# A fitted model's guesses for real and hypothetical materials

With ML-r2SCAN+rVV10, we obtain for a-S0.78Ag0.18Se0.04 (remark: a learned potential made the glass) a density of 3.47 g/cm³. With ML-r2SCAN+rVV10, we obtain for a-Si0.37Hf0.34Y0.29O1.86 (remark: a learned potential made the glass) a density of 5.62 g/cm³.